Output of a DFT surrogate for possibly hypothetical materials (not simulated directly)

crystal & symmetry & theory & result \\
\hline
cubic RbF(100)/orthorhombic CoAsS(100) heterointerface, fit 2 & - & ML-r2SCAN+rVV10 with HSE06 band edges & CBO (film − the substrate) 4.3 eV \\
BaAgGa$_3$ & I4mm & ML-r2SCAN & solar energy absorption of an opaque layer 36 % \\
Ca$_3$Pt$_3$Cu & Cmcm & ML-r2SCAN & absorptive part of the interband relative permittivity at 2 eV 12 \\
CaMn(VO$_4$)$_2$ & P-3 & ML-r2SCAN+U & net magnetic moment μ 0.24 μB per atom \\
ScZnGa & P-6m2 & ML-r2SCAN & absorptive part of the interband relative permittivity at 5 eV 12 \\
WRh$_3$Ti$_4$ & I4/mmm & ML-r2SCAN & net magnetic moment μ 0.00 μB per atom \\
Dy4MgTe3 & Pmmm & ML-r2SCAN & longitudinal sound velocity 3.6 km/s \\
ordered Ca$_{1.5}$Sr$_{0.5}$ZrAs$_3$ & C2/m & ML-r2SCAN & T$_{vis}$ of a 10 nm film 48 % \\